Rough figures, taken from calculations and perturbed at random

approximate HSE06 gives a substitutional O impurity at the N site next to an Al vacancy in AlN (aluminium nitride) (remark: v_Al can rearrange into a lower defect) a binding energy (positive if they attract) (O_N(+1) + v_Al(-2) → O_N–v_Al(-1)) of 2.82 eV. approximate HSE06 gives a substitutional Na impurity at the Mg site next to a substitutional Ti impurity at the Mg site in MgO (magnesium monoxide) a transition level above valence band (0/-1) of 5.59 eV. approximate HSE06 predicts that diffusion of interstitial Ru in BeO (beryllium monoxide) (P6_3mc) (wurtzite, 1+ charge state, unpaired electrons: 1) has a migration barrier (within the (0 0 1) plane) of 1.72 eV. approximate HSE06 predicts that a substitutional F impurity at the O site next to a substitutional N impurity at the O site in cubic scandium(III) oxide (Ia-3) has a transition level above valence band (+1/0) of 1.56 eV.